Machine-learning estimates (not simulated directly).

YMgB5O10 (space group P21/c); ML-r²SCAN+U and HSE06; ε_s: 8.1
GaAs–In0.0625Al0.9375P0.6875Sb0.3125 heterointerface on GaAs(001); ML-HSE06 + spin-orbit coupling (remark: this method failed a lab check); CBO (In0.0625Al0.9375P0.6875Sb0.3125 − GaAs): -0.04 eV
SrIn2GeO6 (space group R3); ML-HSE06; estimated band gap: 3.37 eV
Y2FeZnGe4 (space group I4cm); ML-r2SCAN; estimated band gap: 0.00 eV
ZrIn3 (space group Pm-3m); ML-r2SCAN; orientation-averaged linear expansion coefficient α(300 K): 16.4 ppm/°C
In0.875Ga0.125As/AlAs on ZnTe(001); ML-HSE06 + spin-orbit coupling (remark: this method failed a lab check); VBO (In0.875Ga0.125As − AlAs): 0.26 eV
La2Ti11C12 (space group P-3); ML-r2SCAN; bulk elastic modulus: 193 GPa
cubic AlAs(110) covered by orthorhombic LaRhO3(001); ML-r²SCAN+rVV10 with HSE06 band edges; VBO (LaRhO3 − AlAs): -0.78 eV
iron(III) tantalate (space group Cmcm); ML-r²SCAN, quasi-harmonic to first order; mean linear thermal expansion coefficient at 300 K from r2SCAN: 5.3 ppm/°C
C4H8HfO8 (space group Pm); ML-r²SCAN+rVV10; estimated band gap: 4.93 eV
TiZnLa2 (space group P4/mmm), (111) face; ML-r2SCAN; r²SCAN ΔE_ads(S): -3.62 eV
Zr4PdP (space group P4/mcc); ML-r2SCAN; bulk elastic modulus: 132 GPa
glassy Si-Sr-Y-O-N (cation ratio Si:Sr:Y = 62:26:12, N/(N+O) = 0.22); ML-r2SCAN (remark: a learned potential made the glass); estimated bandgap with tail states: 3.58 eV
glassy TiMgOx (Ti:Mg = 86:14); ML-r²SCAN with HSE06's shift (remark: a learned potential made the glass; this method failed a lab check); estimated optical band gap E_g from the Tauc plot: 4.06 eV
Ga2TeSe2 (space group I41md), (310) surface; ML-r2SCAN; valence band maximum below the vacuum level: 5.52 eV
Ru(11-20) contact to 1L-HfS2; ML-r²SCAN+rVV10 with HSE06 band edges (remark: this method failed a lab check); electron Schottky barrier: 0.63 eV
rhombohedral YOF(0001) covered by orthorhombic SiB3(110); ML-r²SCAN+rVV10 with HSE06 band edges; VBO (SiB3 − YOF): 3.43 eV
O2AuBi (space group Cmcm); ML-r²SCAN+rVV10; estimated band gap: 0.67 eV
Ti3Cu7Pt5S7 (space group Pnma), (001) face; ML-r²SCAN+rVV10; WF: 5.19 eV
La5Mn2B6 (space group R-3m); ML-r2SCAN; estimated band gap: 0.00 eV
SrPtAl3 (space group I4mm), (001) face; ML-r2SCAN; specific surface energy: 1.19 J/m²
Tl2NpGeS4 (space group P2/m); ML-r²SCAN+rVV10; effective mass of electrons: 5.0 m0
In0.8125Ga0.1875As0.6875P0.3125–GaSb0.5625As0.4375 heterointerface on InP(001); ML-HSE06 + spin-orbit coupling (remark: this method failed a lab check); CBO (GaAs0.4375Sb0.5625 − In0.8125Ga0.1875As0.6875P0.3125): 0.48 eV
amorphous Co61Al25Si8Y6; ML-r2SCAN (remark: a learned potential made the glass; the modulus is about 15% above a fully relaxed glass's); Young modulus: 141 GPa